Estimated by a model fitted to DFT

surrogate DFT-r2SCAN run on monoclinic HfO₂, interstitial Fe (Feᵢ) diffusion, q=+3 finished: migration barrier = 3.33 eV